Properties predicted by machine learning for possibly hypothetical materials (not calculations):

Mg2CdS3 in Cmc21 by ML-r2SCAN and r2SCAN+rVV10 => static dielectric constant 7.0